Predictions of a model fitted to DFT for materials that may not exist (not simulated directly)

* Ca₂(C₂O₄)Cl₂·2H₂O in No. 12, N_{O}: ML-DD-RSH-CAM (remark: further charges may be stable) ε(0/+) − Ev 4.20 eV
* Ca4Ta3Re2BiO10 in R3m, Re vacancy: ML-r2SCAN+rVV10 with HSE06 band edges (remark: further charges may be stable) ε(0/+) − Ev 0.53 eV
* Sn₃N₄ in No. 227, v_{Sn}: ML-HSE06 hybrid DFT (remark: further charges may be stable) ε(0/+) − Ev 1.52 eV
* AgBi₂Se₃Cl in No. 11, F_{Se}: ML-HSE06 hybrid DFT (remark: further charges may be stable) ε(0/+) − Ev 1.10 eV
* BeCdSi2P4 in I-4, Cr on Cd's site: ML-HSE06 hybrid DFT (remark: further charges may be stable) ε(0/+) − Ev 0.41 eV
* AgNiSbS₃ in No. 19, Mn_{Ni}: ML-r2SCAN with HSE06 band edges (remark: further charges may be stable) ε(0/+) − Ev 1.17 eV
* MgSb2S4 in C2/m, S vacancy: ML-HSE06 hybrid DFT (remark: further charges may be stable) ε(0/+) − Ev 1.01 eV
* KSb(PO4)2 in R-3, Mo on Sb's site: ML-r2SCAN with HSE06 band edges (remark: further charges may be stable) ε(0/+) − Ev 2.74 eV
* SnGeO₄ in No. 109, Co_{Ge}: ML-DD-RSH-CAM (remark: further charges may be stable) ε(0/+) − Ev 0.55 eV
* Rb₂PdF₆ in No. 225, Hᵢ: ML-HSE06 hybrid DFT (remark: further charges may be stable) ε(0/+) − Ev 2.16 eV
* CdZnS₂ in No. 26, Dy_{Cd}: ML-r2SCAN with HSE06 band edges (remark: further charges may be stable; 4f levels left out) ε(0/+) − Ev 2.59 eV
* V₃GaCuO₁₀ in No. 4, Mo_{V}: ML-r2SCAN with HSE06 band edges (remark: further charges may be stable) ε(0/+) − Ev 2.73 eV
* ZnRh2Se4 in Fd-3m, Si on Se's site: ML-r2SCAN with HSE06 band edges (remark: further charges may be stable) ε(0/+) − Ev 0.48 eV
* Sr₂NiTeO₆ in No. 12, Ni_{Sr}: ML-r2SCAN with HSE06 band edges (remark: further charges may be stable) ε(0/+) − Ev 0.70 eV
* InAl₃As₄ in No. 215, As_{In}: ML-DD-RSH-CAM (remark: further charges may be stable) ε(0/+) − Ev 1.24 eV
* C5H5CuN4 in Pca21, N vacancy: ML-HSE06 hybrid DFT (remark: further charges may be stable) ε(0/+) − Ev 0.65 eV